A fitted model's guesses

When La4Sb3F3 (space group R-3m, rhombohedral) is calculated with ML-r²SCAN+rVV10, the predicted rate of change of the minimum vertical gap with the natural logarithm of volume is 0.89 eV.
We ran ML-r2SCAN on SrPdKSn2 (space group R3m) and found that its absorption cross section per unit volume of a small sphere in water from 700 to 1350 nm is 9.3 μm²/μm³.
When Ac4Bi2Rh2Se (space group C2/m) is calculated with ML-r²SCAN+rVV10, the R at λ = 550 nm is 40.1 %.
When CuGe3Te4As4Se10 (space group P21, monoclinic) is calculated with ML-r²SCAN+U and HSE06, the absolute value of the hydrostatic piezoelectric modulus d_h is 7.32 pC/N.
When CaLu2O4 (space group Pbcm) is calculated with ML-r²SCAN+U, the hole effective mass along c is 2.64 m0.
When glassy As11Sb54Te35 is calculated with ML-r²SCAN+rVV10 (remark: a learned potential made the glass), the mean number of nearest neighbours is 2.8.
We ran ML-r2SCAN on LaZn4InCu4Pd3 (space group I4/mmm) and found that its imaginary part of the interband dielectric function at 2 eV is 11.5.
When Mn2FeIn (space group P4/mmm, tetragonal) is calculated with ML-r2SCAN, the real relative permittivity (n² − k²) at 633 nm is -1.7.
We ran ML-r2SCAN on Sc2WRh9 (space group P4/mmm, tetragonal) and found that its avg. Im ε_inter for λ from 800 to 2500 nm is 55.0.
When Ag3CrF6 (space group C2/c) is calculated with ML-r2SCAN, the first-order pressure coefficient of the electronic gap is -12 meV/GPa.
We ran ML-r²SCAN+rVV10 on AsSe (arsenic monoselenide) (space group P21/c, monoclinic) and found that its vibrational energy at 0 K is 26.8 meV atom⁻¹.
We ran ML-r²SCAN+rVV10 on Ba2Pd4InBi3 (space group P-4m2, tetragonal) and found that its dip position in the reflection spectrum is 465 nm.
When VCrAl6 (space group P4/mmm, tetragonal) is calculated with ML-r2SCAN, the d ln μ/d ln V of the magnetic moment μ is 1.76.
When KAuTeO6 (space group P312, trigonal) is calculated with ML-r²SCAN+U, the in-plane (ab) electron effective mass is 3.0 m0.
When Al4VO8 (space group C2/m) is calculated with ML-HSE06, the site magnetic moment (max.) is 0.78 μ_B.
When Cs2BaMn2GeTe2Se7 (space group C2/c, monoclinic) is calculated with ML-r2SCAN, the site magnetic moment (max.) is 3.87 μ_B.